These calculated values have been blurred a little, so none is exact

HfO2 (space group Pca21), C on O's site next to Ti on Hf's site | approximate DFT-HSE06 | pair binding energy for C_O^2- + Ti_Hf^0 ⇌ (C_O–Ti_Hf)^2- (positive = bound): 0.47 eV